Estimates, from a fitted model

# ML-estimated formation enthalpy [eV/atom]; ML-estimated linear thermal expansion coefficient [10⁻⁶/K]; ML-estimated Debye θ [K]; ML-estimated bulk modulus [GPa]
SiSb₄S₄ -0.34 18 196 24.0
Fe2NiSn -0.10 13 314 140
RbYF₄ (rubidium yttrium fluoride) (P6̄) -4.00 20 310 51
Te₀.₄WSe₁.₆ (P6̄m2) -0.53 8 216 48.4
LaMn₂ intermetallic -0.03 13 215 55
Rb₂TcI₆ (rubidium technetium iodide) -0.90 35 107 13.1
NaB₂F₇ -3.10 31 253 11.4
AgCa₂B₂H₃O₇ -2.19 14 402 66